Estimated by a model fitted to DFT

Cmc2_1 WP2(111)/I-42d CuPN2(100) junction
functional: ML-estimated r2SCAN+rVV10
remark: this method failed a lab check: work of separation
work of separation (WoS): 2.44 J/m²